{"formula": "Cr(110) on NiSi(011) (MnP structure)", "xc": "ML-r2SCAN+rVV10", "remark": "this method failed a lab check", "ideal work of separation [J m⁻²]": 3.73}
{"formula": "88.9SiO2–7.2Al2O3–3.9Ta2O5 glass (mol%)", "xc": "ML-r²SCAN", "remark": "a learned potential made the glass", "E_form [eV per atom]": -2.93}
{"formula": "rubidium lanthanum plutonium sulfide (Rb3La3PuS8)", "sg": "R-3m, #166", "xc": "ML-r2SCAN+rVV10", "effective mass of electrons [m_e]": 10.1}
{"formula": "potassium manganese sulfide (K2MnS2)", "sg": "Ibam, #72", "xc": "ML-r2SCAN+rVV10", "remark": "without LO-TO splitting", "highest-frequency Γ mode without LO–TO splitting [cm⁻¹]": 308}